Within an ML model of a learned potential, amorphous gallium-germanium-silicon-tellurium-selenium (10 at.% Ga, 11 at.% Ge, 38 at.% Si, 29 at.% Te and 12 at.% Se) is found to have a density (d) of 4.29 g cm⁻³. a-GeSbS8 was studied in an ML model of a learned potential, where its density (d) equals 2.65 g cm⁻³. amorphous Sc60Ti40 oxynitride with 37% N was studied in an ML model of a learned potential, where its density (d) equals 4.20 g cm⁻³. amorphous Sb oxynitride with 7% N was studied in an ML model of a learned potential, where its density (d) equals 4.82 g cm⁻³. a-La15.3Al14.1Si8.8O61.8 was studied in an ML model of a learned potential, where its density (d) equals 4.35 g cm⁻³. a-Ga15.9Ta12.5Y8.5O53.7N9.5 was studied in an ML model of a learned potential, where its density (d) equals 5.95 g cm⁻³. Within an ML model of a learned potential, a-Si16.2Al15.4La5.1O63.2 is found to have a density (d) of 3.11 g cm⁻³. Within an ML model of a learned potential, a-Si32.3Al5.3O42.5N20 is found to have a density (d) of 2.60 g cm⁻³. amorphous Se76Al17Ti7 oxynitride with 29% N was studied in an ML model of a learned potential, where its density (d) equals 3.77 g cm⁻³. Within an ML model of a learned potential, amorphous germanium-antimony-selenium-sulfur (20 at.% Ge, 12 at.% Sb, 13 at.% Se and 55 at.% S) is found to have a density (d) of 3.17 g cm⁻³. Within an ML model of a learned potential, amorphous As12Al12Ga7Se69 is found to have a density (d) of 4.14 g cm⁻³. a-Si27.5Mg8.7O63.8 was studied in an ML model of a learned potential, where its density (d) equals 2.33 g cm⁻³. Within an ML model of a learned potential, amorphous gallium-germanium-silicon-arsenic-tellurium (31 at.% Ga, 25 at.% Ge, 17 at.% Si, 14 at.% As and 13 at.% Te) is found to have a density (d) of 4.77 g cm⁻³. Within an ML model of a learned potential, amorphous gallium-selenium (48 at.% Ga and 52 at.% Se) is found to have a density (d) of 4.53 g cm⁻³. Within an ML model of a learned potential, a-Mg22.7Si7Al7Ta4.5O58.7 is found to have a density (d) of 3.72 g cm⁻³. a-Si28.8Sc6.3O60.3N4.5 was studied in an ML model of a learned potential, where its density (d) equals 2.47 g cm⁻³.